Estimated by a model fitted to DFT

Al2O3 (space group R-3c), Bi migration by the interstitial mechanism, corundum, charge +1
functional: ML-DFT-HSE06
migration barrier: 1.74 eV